Surrogate-model predictions

a Pd(110)/PtF4(010) stack was studied in ML-predicted r2SCAN+rVV10 (remark: this method failed a lab check: work of separation), where its work of separation W_sep equals 1.8 J/m2. an InP(100)/PrOCl(001) stack was studied in ML-predicted r2SCAN+rVV10, where its work of separation W_sep equals 0.49 J/m2. Within ML-predicted r2SCAN+rVV10, a SrH2(100)/AlAs(111)A stack is found to have a work of separation W_sep of 1.46 J/m2. Within ML-predicted r2SCAN+rVV10, P4/nmm ZrSiS(001) on P-3m1 CaMg2N2(0001) (remark: this method failed a lab check: work of separation) is found to have a work of separation W_sep of 0.71 J/m2.